Neural-network predictions for known or invented materials (not simulated directly).

Within ML-r2SCAN shifted to the HSE06 gap, wurtzite lithium chloride is found to have a refractive-index anisotropy at 589 nm of 0.0042.